In place of calculations or measurements, all entries below give a machine-learned model's estimate of what the named method would yield. Some random noise has been added.

The predicted dopant segregation energy (positive if the dopant prefers the semiconductor interior to every interface site) for Sn at a site normally held by Si located at the Si (001)/TiAl boundary (remark: an idealized interface), using ML-predicted r2SCAN meta-GGA, is -0.1 eV.
Applied to the a-Y0.6B0.4O1.5/Si (001) heterointerface hosting a single Sn atom replacing Si (remark: an idealized interface; a learned potential made the glass), ML-predicted r2SCAN meta-GGA gives the interfacial segregation energy (energy at the preferred interface site, taking the semiconductor interior as zero) as about 0.20 eV.
Density functional theory with ML-predicted HSE06 hybrid DFT puts the E_b (energy released on pairing) for neutral defects for a tungsten interstitial defect paired with a substitutional silver impurity at the aluminum site in corundum (Al2O3) at 6.27 eV.
Here the impurity-modified work of separation for Cu (111) on corundum-type In2O3 (0001) with Si at a dose of 1.0e15 cm^-2 between them (remark: not checked against measurements) is given by ML-predicted r2SCAN meta-GGA as 1.9 J m⁻².
For the Ru interstitial placed at the Mo (bcc)-on-Si (110) interface (remark: an idealized interface), ML-predicted r2SCAN meta-GGA gives the segregation energy (negative when the best interface site is more stable than a site inside the semiconductor) as -3.17 eV.
ML-predicted HSE06 hybrid DFT binding energy (positive if they attract) (between neutral defects) for Be on Mg's site next to interstitial Ag in MgO (Fm-3m): 3.6 eV.
Our ML-predicted HSE06 hybrid DFT estimate of the binding energy E_b (> 0 is attractive) for neutral defects for P on O's site next to Re on Sn's site in cassiterite (SnO2) is about 1.47 eV.
